{"formula": "I6IrRb2Sc", "sg": "P63/mmc", "case": "(10-11) facet", "xc": "ML-r2SCAN+rVV10", "ionization energy [eV]": 4.74}